Within ML-r2SCAN+rVV10 with HSE06 band edges, In(101) on GaPO4(01−12) (berlinite structure) is found to have a Φ<sub>Bn</sub> of 2.3 eV.
a-Sn–In–Ga–O (25.2 at.% Sn, 7 at.% In, 2.8 at.% Ga and 65 at.% O) was studied in ML-r2SCAN+rVV10 (remark: a learned potential made the glass), where its modulus of elasticity in tension equals 125 GPa.